Estimates, from a fitted model

# ML-estimated longitudinal sound velocity [m/s]; ML-estimated coefficient of thermal conductivity [W/(m K)]; ML-estimated formation enthalpy [eV/atom]
Pr₂Te₅O₁₃ = 3889, 1.23, -1.9
Zr₃GeC₂ = 6939, 27.0, -1.0
Mg2Si0.3705Ce0.0195Sn0.6Bi0.01 = 5594, 3.31, -0.27
Mn₂Pd₂Se₅O₁₆ = 3724, 2.52, -1.0
SrCo1.52Ni0.48As2 = 4265, 12.7, -0.64
Ba₂Nb₃Br₃O₈ = 4248, 1.32, -2.8
Ho3Lu7In3Ga7Ni6 = 4068, 15.4, -0.65
Zr1.12Hg0.882As0.098Sn0.9 = 4119, 7.9, -0.51
Ba₂HfSe₂Te₂ (I4/mmm) = 3464, 0.70, -1.8
Ti0.0224Zr1.0976Ir0.98Sb0.9 = 4737, 7.1, -1.0
AlSiTe₃ = 3127, 1.24, -0.37
CaCoNiAs₂ (calcium cobalt nickel arsenide) (I4/mmm) = 4637, 16.6, -0.65
Cs1.94Rb0.06VAgSe4 = 2406, 0.55, -0.9
K₃HgBr₅ (potassium mercury bromide) = 2342, 0.54, -1.5
In0.06Sn0.94S = 3334, 1.02, -0.50
Sr₇CaCd₄Sb₂P₆ = 4285, 1.11, -1.0
Sr₂ZnP₂ (strontium zinc phosphide) = 4806, 2.09, -1.0
FeBaTe₃ (iron barium telluride) (R3̄) = 3004, 0.63, -0.8
Zr₂S₂AlSb = 5787, 13.3, -1.3